Estimates, from a fitted model

# ML-estimated work function [electron volts]; ML-estimated shear modulus [GPa]; ML-estimated melting temperature [K]; ML-estimated thermal conductivity [W/(m K)]; ML-estimated Debye temperature [kelvins]
CoZn2 [C2/c] | 4.4, 50, 1060, 30.2, 353
TlInTe3 | 4.9, 11.4, 766, 0.445, 137
PbBi1.3Sb0.7Te4 | 5.1, 20.0, 871, 0.92, 159
ScGaTe3 | 4.9, 16.8, 1192, 1.37, 191
Mg2Ge0.39Si0.61 | 4.3, 47.4, 1346, 4.00, 531
HfZr5Ge6 [C2/m] | 4.0, 79, 2208, 11.6, 396
IrSi0.85Ge0.15 | 5.1, 93, 1811, 13.8, 285
CuGe | 4.7, 45.8, 735, 53, 330